Surrogate-model predictions

diamond cubic Si (Fd-3m), vacancy of Si next to interstitial Cu
functional: ML-estimated DFT-HSE06
binding energy (positive if they attract) (between neutral defects): 2.01 eV

α-Al2O3 (R-3c), Ca on Al's site next to interstitial O
functional: ML-estimated DFT-HSE06
binding energy (positive if they attract) (Ca_Al(-1) + O_i(+1) → Ca_Al–O_i(0)): 1.32 eV